Machine-learning estimates, not calculations

surrogate HSE06 gives a complex of one Ga atom in place of a host Si atom and Sn substituting for Si at nearest-neighbour separation in ZrSiO4 (space group I41/amd) a binding energy in the neutral charge state of 0.06 eV.
estimated HSE06 gives Ba on Sc's site next to Zr on Sc's site in cubic Sc2O3 (space group Ia-3) an energy lowering upon pairing, Ba_Sc(-1) + Zr_Sc(+1) → Ba_Sc–Zr_Sc(0) of 0.34 eV.
estimated HSE06 gives Mn_In–V_In pair with charge +1 in In2O3 (space group Ia-3) (bixbyite) a rate-limiting migration barrier of 2.82 eV.
ML-HSE06 predicts that bromine substituting for silicon paired with gallium replacing a silicon atom in silicon has a charge-conserving binding energy for Br_Si(+1) + Ga_Si(-1) → Br_Si–Ga_Si(0) of 1.17 eV.
ML-estimated HSE06 predicts that the La_Zn-Mg_Ga complex in InGaZnO4 (space group P2/m) (an ordered alloy) has a binding energy when E_F lies at mid-gap of 0.41 eV.
ML-HSE06 predicts that the Si_Hf substitutional defect adjacent to W substituting for Hf in HfO2 (space group Pca21) has a binding energy of the complex formed via Si_Hf(+1) + W_Hf(+2) → Si_Hf–W_Hf(+3) of 0.35 eV.
estimated HSE06 gives the B-on-Si substitution directly beside substitutional Cr on the Ge site in SiGe, ordered as zinc blende (the real alloy is random) (remark: shallow levels aren't counted) a position of the +1/-1 level above the VBM of 0.45 eV.
ML-HSE06 predicts that the H_i-Zr_i complex in monoclinic ZrO2 (space group P21/c) (remark: shallow levels aren't counted) has a thermodynamic charge transition level (+5/+3) from the valence band of 2.81 eV.
ML-HSE06 predicts that P migration by the interstitial mechanism in Cu2O (space group Pn-3m) (cuprite, charge +3) has a rate-limiting migration barrier of 1.18 eV.
estimated HSE06 gives Zn occupying one Al site as a nearest neighbour of C at a site normally held by N in wurtzite AlN (space group P63mc) a binding energy (positive if they attract) (C_N(-1) + Zn_Al(-1) → C_N–Zn_Al(-2)) of -0.71 eV.
ML-predicted HSE06 predicts that Cd replacing a C atom next to Si at a C site in diamond has a stabilization energy of the pair in Cd_C(+1) + Si_C(0) → Cd_C–Si_C(+1) of 0.89 eV.
estimated HSE06 predicts that the 0 state of Pd in interstitial configuration in zinc-blende ZnS has a migration barrier of 0.55 eV.